Machine-learning estimates, not calculations

trinickel phosphide (110)/DyNiSb(100) interface / ML-estimated r2SCAN+rVV10 (remark: this method failed a lab check: work of separation) / work of separation (WoS): 2.43 J/m^2
molybdenum(110)/silver bromide (100) interface / ML-estimated r2SCAN+rVV10 (remark: this method failed a lab check: work of separation) / work of separation (WoS): 1.76 J/m^2
LaZn₅(112̄1)/Ta₅B₆(010) interface / ML-estimated r2SCAN+rVV10 / work of separation (WoS): 3.53 J/m^2
P21/m Ir4Si5(10-1) on P-3m1 Ta2C(10-10) / ML-estimated r2SCAN+rVV10 / work of separation (WoS): 4.72 J/m^2
beryllium telluride (111)B/CaMg₂Bi₂(0001) interface / ML-estimated r2SCAN+rVV10 / work of separation (WoS): 0.86 J/m^2
P63/mmc PtSb(10-11) on Pa-3 MgTe2(110) / ML-estimated r2SCAN+rVV10 (remark: this method failed a lab check: work of separation) / work of separation (WoS): 1.15 J/m^2
scandium(0001) on yttrium orthovanadate (100) / ML-estimated r2SCAN+rVV10 (remark: this method failed a lab check: a work of adhesion's change between two substrates) / interfacial cleavage energy: 2.99 J/m^2
tungsten diphosphide (111)/titanium disilicide (010) (Fddd) interface / ML-estimated r2SCAN+rVV10 / work of separation (WoS): 2.62 J/m^2
TiW(100) [bcc (100)]/Na₄OI₂(001) interface / ML-estimated r2SCAN+rVV10 (remark: this method failed a lab check: work of separation) / work of separation (WoS): 0.59 J/m^2
Pm-3m NiAl(110) on R-3m HgIn(01-12) / ML-estimated r2SCAN+rVV10 / work of separation (WoS): 1.69 J/m^2
P4/mbm Nb3B2(110) on R-3 ZnTiO3(0001) / ML-estimated r2SCAN+rVV10 (remark: this method failed a lab check: work of separation) / work of separation (WoS): 2.44 J/m^2
C2/c Cu6Sn5(110) on Im-3m Ta(100) / ML-estimated r2SCAN+rVV10 / work of separation (WoS): 3.6 J/m^2